Surrogate-model predictions

At the surrogate HSE06 level, As on Si's site next to W on Si's site in 4H-SiC in P63mc shows a binding energy Eb ((As_Si-W_Si)^2+ formed from As_Si^+ + W_Si^+, energy cost of separating the pair) of -0.39 eV.
At the ML-predicted HSE06 level, a Br–Al defect pair (BrS–AlW) in tungstenite (WS2) in P6_3/mmc, no. 194 shows a binding energy Eb ((Al_W-Br_S)^2- formed from Al_W^3- + Br_S^+, energy cost of separating the pair) of 1.69 eV.
At the surrogate HSE06 level, As on Si's site next to interstitial C in alpha-quartz SiO2 in P3221 shows a binding energy Eb ((As_Si-C_i)^3- formed from As_Si^- + C_i^2-, energy cost of separating the pair) of -0.42 eV.
According to surrogate HSE06, Y on Ga's site next to a vacancy of Ga in wurtzite GaN in P63mc has a binding energy Eb (neutral defects, energy cost of separating the pair) of 0.57 eV.
At the ML-predicted HSE06 level, F on O's site next to interstitial Mn in monoclinic ZrO2 in P21/c shows a binding energy Eb (n-type limit, EF = Ec, energy cost of separating the pair) of 0.3 eV.
According to estimated HSE06, I on O's site next to Mo on Hf's site in HfO2 in Pca21 has a binding energy Eb (n-type limit, EF = Ec, energy cost of separating the pair) of 1.09 eV.
At the surrogate HSE06 level, Cl on N's site next to interstitial Na in wurtzite AlN in P63mc shows a binding energy Eb (neutral defects, energy cost of separating the pair) of 0.99 eV.
According to estimated HSE06, a Mn–Pt defect pair (Mn_i–Pt_C) in cubic C in Fd-3m, no. 227 has a binding energy Eb ((Pt_C-Mn_i)^- formed from Pt_C^- + Mn_i^0, energy cost of separating the pair) of 4.34 eV.
According to ML-estimated HSE06, a Cu–Al defect pair (Cu_i–Al_In) in InP has a binding energy Eb (neutral defects, energy cost of separating the pair) of 0.06 eV.
According to ML-estimated HSE06, a N–Fe defect pair (N_i–Fe_i) in molybdenite (MoS2) in P6_3/mmc, no. 194 has a binding energy Eb (EF = Ev + Eg/2, energy cost of separating the pair) of 1.35 eV.
According to ML-estimated HSE06, Hf on Ga's site next to interstitial F in beta-Ga2O3 in C2/m has a binding energy Eb (Fermi level at the host's own trapped hole's level, energy cost of separating the pair) of 0.09 eV.
According to ML-estimated HSE06, a Cl–Ga defect pair (Cl_i–Ga_Si) in zircon-type ZrSiO4 has a binding energy Eb (p-type limit, EF = Ev, energy cost of separating the pair) of 0.69 eV.
According to surrogate HSE06, a La–C defect pair (LaSi–CO) in zircon-type HfSiO4 has a binding energy Eb ((C_O-La_Si)^3+ formed from C_O^4+ + La_Si^-, energy cost of separating the pair) of 4.19 eV.
At the surrogate HSE06 level, La on B's site next to Si on B's site in BN in F-43m shows a binding energy Eb ((La_B-Si_B)^+ formed from La_B^0 + Si_B^+, energy cost of separating the pair) of 0.04 eV.
According to ML-HSE06, an Y–Hf defect pair (YAl–HfAl) in corundum (Al2O3) has a binding energy Eb (neutral defects, energy cost of separating the pair) of 0.5 eV.
According to ML-HSE06, a Fe–Zr defect pair (Fe_i–Zr_Ga) in CuAu-type In0.5Ga0.5As (an ordered alloy) has a binding energy Eb ((Zr_Ga-Fe_i)^2+ formed from Zr_Ga^+ + Fe_i^+, energy cost of separating the pair) of -0.16 eV.